Values estimated by a neural network for real and hypothetical materials (not calculations):

Within ML-r²SCAN, La8Pd4O21 [P6_3cm] is found to have a B_0 of 135 GPa.
AlB2(10-11) on top of AgAlTe2(101) was studied in ML-r2SCAN+rVV10 with HSE06 band edges (remark: this method failed a lab check), where its n-type SBH equals 1.1 eV.